Estimates, from a fitted model

Pb2CO5 (ML-estimated Young's modulus: 76 GPa)
In addition, the ML-estimated Youngs modulus of Ta0.2V0.8C is 547 GPa.